Neural-network predictions for known or invented materials (not first-principles results):

Q: What does ML-r2SCAN+rVV10 give for monolayer MoSi2N4 on TiTe2?
A: The unrelaxed work of separation is 0.3 J/m².

Task: estimate the ML model of a dielectric-dependent hybrid + SOC result for the interface of β-Al$_{0.75}$In$_{0.5}$Ga$_{0.75}$O$_{3}$ with β-Al$_{1.5}$Ga$_{0.5}$O$_{3}$ grown on β-Ga$_{2}$O$_{3}$(010) (remark: this method failed a lab check).
Answer: hole barrier from the first layer into the second 0.2 eV

Q: What does ML-HSE06 + SOC give for In0.625Al0.375As/MgS0.6875Se0.3125 on GaAs(110) (remark: this method failed a lab check)?
A: The hole barrier from the first layer into the second is 2.3 eV.

Q: What does ML-r2SCAN+rVV10 give for the LaCoAs$_{2}$ (112) surface (P4/nmm, no. 129)?
A: The surface energy is 1.1 J/m2.

Task: estimate the ML-r2SCAN+rVV10 with HSE06 band edges result for the Ir (111)/monolayer h-BN junction (remark: this method failed a lab check).
Answer: electron barrier 3.8 eV

Task: estimate the ML-HSE06 + SOC result for the interface of In$_{0.9375}$Al$_{0.0625}$P with Al$_{0.875}$Ga$_{0.125}$As grown on GaAs(001) (remark: this method failed a lab check).
Answer: electron barrier from the first layer into the second 0.3 eV

Q: What does ML-r2SCAN+U give for Ag3Ga3Mo2O12 (Ia-3d)?
A: The shear modulus is 40 GPa.

Q: What does ML-HSE06 give for Hf3InBi2Se6 (P3m1)?
A: The predicted band gap is 0.0 eV.

Q: What does ML-r2SCAN+rVV10 give for TlInTeSe$_{4}$ (P2$_{1}$, no. 4)?
A: The mean electron mass is 0.4 m_e.

Q: What does ML-r2SCAN give for Sc$_{2}$AsS (P4/mmm, no. 123)?
A: The phonon-limited resistivity at 300 K is 18 μΩ cm.

Task: estimate the ML-r2SCAN with HSE06 band edges result for a TaV$_{2}$/SiGe (100) stack (remark: this method failed a lab check).
Answer: electron barrier 0.6 eV

Q: What does ML-r2SCAN+rVV10 give for MgB$_{36}$N$_{36}$ (P$\bar{3}$m1, no. 164)?
A: The mean electron mass is 0.7 m_e.